Q: What does ML-r2SCAN+U shifted to the HSE06 gap give for Sc2NiPtO6 (R3)?
A: The refractive index at 589 nm is 2.35.